# ML estimates for real and hypothetical materials

[ML-r2SCAN+rVV10] Ir(111) on NbSi2(11−21) (C40 structure) (remark: this method failed a lab check): work of separation = 4.9 J/m²
[ML-r2SCAN+rVV10] film of CoAl(110) on rock salt-type MgO(110) (remark: this method failed a lab check): work of separation = 2.1 J/m²
[ML-r2SCAN+rVV10] film of K(110) on CrB-type NbB(010) (remark: this method failed a lab check): work of separation = 0.9 J/m²
[ML-r2SCAN+rVV10] film of Sc(0001) on Mo-terminated cubic perovskite-type SrMoO₃(001) (remark: this method failed a lab check): work of separation = 3.7 J/m²
[ML-r2SCAN+rVV10] Re(0001) on La2O3(0001) (A-type sesquioxide structure) (remark: this method failed a lab check): work of separation = 1.3 J/m²
[ML-r2SCAN+rVV10] film of Cu(111) on orthorhombic perovskite-type SrHfO₃(001) (remark: this method failed a lab check): work of separation = 1.2 J/m²
[ML-r2SCAN+rVV10] film of Fe(110) on trigonal boria-type B₂O₃(011̄1) (remark: this method failed a lab check): work of separation = 0.7 J/m²
[ML-r2SCAN+rVV10] film of Os(0001) on Li-terminated γ-LiAlO2-type LiAlO₂(101) (remark: this method failed a lab check): work of separation = 0.8 J/m²